Machine-learning estimates, not calculations

We ran surrogate r²SCAN+rVV10 on a cubic CoSi2(110)/cubic perovskite SrMnO3(110) junction (remark: this method failed a lab check: work of separation) and found that its work of separation is 2.37 J/m².

We ran surrogate r²SCAN+rVV10 on a trigonal AgScSe2(0001)/wurtzite-stannite Cu2CdSiSe4(010) junction and found that its work of separation is 0.75 J/m².

We ran surrogate r²SCAN+rVV10 on C2/m Sr2Ru3O10(10-1) on P-6m2 WC(10-10) and found that its work of separation is 2.34 J/m².

We ran surrogate r²SCAN+rVV10 on a cubic Mg2Si(111)/rhombohedral Bi4Te3(10-14) junction and found that its work of separation is 0.8 J/m².

When the Sr(001)–WSi2(001) (molybdenum disilicide type) interface is calculated with surrogate r²SCAN+rVV10 (remark: this method has passed no lab check, and failed one on pairs that react), the work of separation is 2.16 J/m².

We ran surrogate r²SCAN+rVV10 on a matlockite-type BaHCl(001)/β-BeO2H2(001) junction and found that its work of separation is 0.6 J/m².

We ran surrogate r²SCAN+rVV10 on a monoclinic Nb6C5(11-1)/monoclinic HfTe3(001) junction and found that its work of separation is 1.8 J/m².

We ran surrogate r²SCAN+rVV10 on a delafossite PtCoO2(01-12)/tetragonal Ta4N5(100) junction and found that its work of separation is 2.4 J/m².